| Crystal | Symmetry | Functional | Net magnetic moment [μB per atom] |
|---|---|---|---|
| Y3FeWO6S3 | P63/m | ML-r2SCAN | 0.000 |
| BaLa2NiTe5 | R-3m | ML-r2SCAN | 0.000 |
| Ca4PtSn3O12 | R-3m | ML-r2SCAN | 0.000 |
| Ag2SrSnSeS3 | Pc | ML-r2SCAN | 0.000 |